Machine-learning estimates for possibly hypothetical materials (not simulated directly)

Within ML-HSE06 with spin–orbit coupling, the HgCdS (43.75% Hg)/GaAs₀.₆₂₅P₀.₁₈₇₅Sb₀.₁₈₇₅ interface, (110) orientation, at the in-plane lattice constant of Hg₀.₃₁₂₅Cd₀.₆₈₇₅S (remark: this method failed a lab check) is found to have an electron barrier from the first layer into the second of 0.55 eV.
Within ML-HSE06 with spin–orbit coupling, the InGaAs (50% In)/SiGe (31.25% Ge) interface, (001) orientation, at the in-plane lattice constant of Al₀.₀₆₂₅Ga₀.₉₃₇₅As (remark: this method failed a lab check) is found to have an electron barrier from the first layer into the second of -0.03 eV.
Within ML-HSE06 with spin–orbit coupling, the ZnMgSe (50% Zn)/InAlP (50% In) interface, (001) orientation, at the in-plane lattice constant of ZnSe (remark: this method failed a lab check) is found to have an electron barrier from the first layer into the second of -0.04 eV.
the ZnCdSe (50% Zn)/InAlAs (31.25% In) interface, (001) orientation, at the in-plane lattice constant of InP was studied in ML-HSE06 with spin–orbit coupling (remark: this method failed a lab check), where its electron barrier from the first layer into the second equals 0.62 eV.
Within ML-HSE06 with spin–orbit coupling, the InGaAs (81.25% In)/In₀.₃₇₅Ga₀.₆₂₅As₀.₉₃₇₅P₀.₀₆₂₅ interface, (001) orientation, at the in-plane lattice constant of InP (remark: this method failed a lab check) is found to have an electron barrier from the first layer into the second of 0.17 eV.
Within ML-HSE06 with spin–orbit coupling, In0.1875Al0.8125N/GaN on InN(0001) (remark: this method failed a lab check) is found to have an electron barrier from the first layer into the second of -0.46 eV.
Within ML-HSE06 with spin–orbit coupling, the In₀.₃₇₅Al₀.₁₈₇₅Ga₀.₄₃₇₅As/In₀.₃₁₂₅Ga₀.₆₈₇₅As₀.₅P₀.₅ interface, (001) orientation, at the in-plane lattice constant of GaSb (remark: this method failed a lab check) is found to have an electron barrier from the first layer into the second of 0.03 eV.
Within ML-HSE06 with spin–orbit coupling, the AlAsP (68.75% P)/MgSe interface, (110) orientation, at the in-plane lattice constant of In₀.₈₇₅Al₀.₁₂₅P (remark: this method failed a lab check) is found to have an electron barrier from the first layer into the second of 0.42 eV.
Cd0.25Mg0.75S/InAs0.125P0.875 on InAs0.25P0.75(001) was studied in ML-HSE06 with spin–orbit coupling (remark: this method failed a lab check), where its electron barrier from the first layer into the second equals -0.65 eV.
the Al₀.₂₅Ga₀.₇₅As₀.₈₇₅Sb₀.₁₂₅/In₀.₃₁₂₅Ga₀.₆₈₇₅As₀.₁₂₅P₀.₈₇₅ interface, (001) orientation, at the in-plane lattice constant of GaAs was studied in ML-HSE06 with spin–orbit coupling (remark: this method failed a lab check), where its electron barrier from the first layer into the second equals 0.02 eV.
Within ML-HSE06 with spin–orbit coupling, the In₀.₂₅Al₀.₁₈₇₅Ga₀.₅₆₂₅As/GaAsSb (50% Sb) interface, (001) orientation, at the in-plane lattice constant of InAs (remark: this method failed a lab check) is found to have an electron barrier from the first layer into the second of 0.15 eV.
the InAlP (62.5% In)/In₀.₁₂₅Al₀.₇₅Ga₀.₁₂₅P₀.₈₁₂₅Sb₀.₁₈₇₅ interface, (110) orientation, at the in-plane lattice constant of GaAs was studied in ML-HSE06 with spin–orbit coupling (remark: this method failed a lab check), where its electron barrier from the first layer into the second equals -0.14 eV.